In place of calculations or measurements, all entries below give a machine-learned model's estimate of what the named method would yield. Some random noise has been added.

Using ML-DFT-HSE06, we find that the association energy (energy cost of separating the pair) for neutral defects for C on O's site next to W on Hf's site in monoclinic HfO2 (P21/c) is 2.20 eV.
ML-DFT-HSE06 | the Nb_Ge–Ni_i complex in zinc-blende Si0.5Ge0.5 (F-43m, ordered alloy) | binding energy (positive if they attract) (between neutral defects) | 2.4 eV
ML-DFT-HSE06 puts the interstitial trapping energy for the dopant-decorated vacancy In3V in diamond cubic silicon (No. 227) with a single ruthenium interstitial attached (remark: all defects neutral) at about 1.89 eV.
Using ML-DFT-HSE06, we find that the E_b (positive if bound) for neutral defects for the cobalt-selenium pair (Co_i–Se_O) in ceria (ceric oxide) is -0.1 eV.
Result for Se on O's site next to Si on Sn's site in rutile SnO2 (P42/mnm), ML-DFT-HSE06 level, E_bind (> 0 is attractive) for neutral defects: 1.2 eV.
The ML-DFT-r2SCAN number for the relaxed separation work of a film of Tl(0001) on NbB(111) with 10.9 atoms/nm² of hydrogen at the interface (remark: not checked against measurements) is 0.7 J m⁻².
In the case of an interstitial molybdenum atom at the boundary between Ge(111) and a film of Zr₃Si₂ (remark: an idealized interface), the segregation energy (negative when the best interface site is more stable than a site inside the semiconductor) from ML-DFT-r2SCAN is -2.7 eV.
For interstitial H next to interstitial N in zinc-blende SiGe (F-43m, an ordered alloy), the binding energy (positive if they attract) (between neutral defects) at the ML-DFT-HSE06 level of theory is about 2.6 eV.
This section concerns a film of Ag(001) on TiN(110) with 4.0e14 atoms/cm² of magnesium at the interface (remark: not checked against measurements), whose relaxed work of separation (impurity left on the energetically preferred surface) in ML-DFT-r2SCAN is about 1.84 J m⁻².
We consider the TiAl(101)/Ti-terminated Ti₅Si₃(10-11) stack with 6.6e14 atoms/cm² of hydrogen between the layers (remark: not checked against measurements), for which the ML-DFT-r2SCAN relaxed film-substrate work of separation is about 2.42 J m⁻².
For the interfacial dopant segregation energy of a substitutional gallium atom at the junction of ZrRh₃ and Si(001) (remark: an idealized interface), ML-DFT-r2SCAN yields -1.0 eV.
Result for a vacancy with four C on neighbouring lattice sites in diamond-cubic germanium (Fd-3m, no. 227) after capturing interstitial platinum, ML-DFT-HSE06 level, interstitial detachment energy (cost of moving the added interstitial far from the cluster, all species neutral): about 2.21 eV.
With ML-DFT-r2SCAN, the best-site segregation energy for the LaSi₂/SiGe(001) heterointerface hosting beryllium substituting for Si (remark: an idealized interface) is -0.64 eV.
The ML-DFT-HSE06 value of the binding energy (positive if they attract) (between neutral defects) for a defect pair of a Cl interstitial and substitutional P on the Se site in 2H-Se₂W is 2.2 eV.
